ErVO4 (I41/a, #88), sulfur at an interstitial site
functional: an ML model of the study of a defect (r²SCAN, against HSE06's band edges)
remark: further charges may be stable
ΔE_f of the defect at midgap under optimal growth conditions for its formation: 3.65 eV

Na2PdSe2 (Cmc21), at 300 K
functional: ML-r2SCAN
lattice thermal conductivity without isotope scattering: 1.70 W/mK

CsBaNb4WO9 (P3m1, #156)
functional: ML-r2SCAN
formation energy from the elements: -2.54 eV/atom

Mn3Ag2Cl8 (R-3m, #166)
functional: ML-HSE06
predicted band-gap energy: 4.26 eV

amorphous As26Sb11Si5Te58
functional: an ML model of a learned potential
volumetric mass density: 5.43 g/cm³

NbAl3 on an AlN (10-10) substrate
functional: ML-r2SCAN
interfacial energy per unit area (γ_int): 2.34 J/m^2

SrLaAgTe2S (Cmcm, #63), tellurium vacancy
functional: ML-DD-RSH-CAM
remark: further charges may be stable
E(0/+) - E_VBM: 1.27 eV

P-Ge-Te glass (30 at.% Ge and 30 at.% Te, balance P)
functional: ML-r²SCAN+rVV10
remark: a learned potential made the glass
volumetric mass density: 4.50 g/cm³

SrMgIn4 (P-6m2, #187)
functional: ML-r2SCAN
predicted band-gap energy: 0.00 eV

RbGaSi3O8 (P-1, #2), vacancy-mediated gallium self-diffusion, ion charge: 3, path: the easiest
functional: ML-HSE06 on a learned potential's paths
E_m: 1.63 eV

Nd3NS3 (Pnma), (001) surface
functional: ML-r2SCAN
surface energy per unit area: 0.50 J/m^2

Ru4AlMn3 (P4/mmm), (104) surface
functional: ML-r2SCAN
surface energy per unit area: 2.47 J/m^2

K4Zn3SnMoO4F12 (P21/m)
functional: ML-r²SCAN+rVV10
predicted band-gap energy: 2.49 eV

YScAgIn (F-43m, #216)
functional: ML-r2SCAN
predicted band-gap energy: 0.00 eV

Sr5Ca2Sn3N2 (Cmmm), (151) surface
functional: ML-r2SCAN
workfunction: 2.43 eV

Pd (111) in contact with LiNbO3 (11−20)
functional: ML-r²SCAN+rVV10 with HSE06 band edges
n-type SBH: 1.40 eV